Estimates from a network trained on simulations

Crystal, Symmetry, Theory, Remark, Result
tetragonal Ni₃P(100)/bcc Li(111) junction, -, ML-r2SCAN+rVV10, this method failed a lab check, interface separation energy 2.61 J m-2
cubic CdS(100)/cubic ZrN(100) junction, -, ML-r2SCAN+rVV10, this method failed a lab check, interface separation energy 1.42 J m-2
bcc Ta(110)/trigonal CaMg₂Bi₂(0001) junction, -, ML-r2SCAN+rVV10, this method failed a lab check, interface separation energy 1.85 J m-2
Y₄Ge₃Se₉S₃, P2₁/m, ML-r2SCAN, -, E_f -1.33 eV atom⁻¹